Machine-learning estimates, not calculations

surrogate r2SCAN+rVV10 run on Pnnm PtGe2(101) on P42/mnm RuO2(100) finished: work of separation per unit area = 1.4 J/m^2